ML-r²SCAN gives ScSe2 (space group Cmc2_1) (T = 300 K) a monoisotopic lattice thermal conductivity of 4 W/m-K. ML-r²SCAN gives Cr and S on each other's sites in La3AlCrS7 (space group P21) (charge: 0) a close anti-site pair energy of 4.7 eV. ML-r²SCAN predicts that Y4Co3 (01-18) (space group R-3m) has an E_vac − EF of 3.1 eV. ML-r2SCAN+U predicts that CeTlW4S2O15 (space group P1) has a modulus of rigidity (G) of 34 GPa. ML-r²SCAN gives amorphous HfO2 with a crystalline Ag3Re metal gate, with 4.5 interfacial O atoms per nm² (remark: a learned potential made the glass) a W_sep (unrelaxed) of 2.4 J m-2. ML-r²SCAN predicts that CuCoAlO4 (space group Imma) has an effective mass of electrons of 2.0 m₀. an ML model of a learned potential predicts that melt-quenched amorphous Si0.78Ta0.16Al0.06O1.202N0.566 has a specific mass of 3.5 g/cm³. ML-r2SCAN+rVV10 gives C6H16N2O7P2Ca (space group P-1) an effective mass of electrons of 1.4 m₀. ML-r2SCAN+rVV10 gives C8H6Br2CdRh4 (space group Cmcm) an estimated bandgap of 0.0 eV. ML-r²SCAN gives Cs2Rb2AgPb3F13 (space group R32) an estimated bandgap of 1.7 eV. ML-r2SCAN+rVV10 gives the Im-3m K(110)/P6/mmm NbAu2(10-11) interface (remark: this method failed a lab check) a work of interfacial separation of 1.2 J m-2. ML-r2SCAN+rVV10 gives melt-quenched amorphous 40SiO2–18In2O3–15.3Ga2O3–26.7ZnO (mol%) (remark: a learned potential made the glass) an elastic modulus of 90 GPa.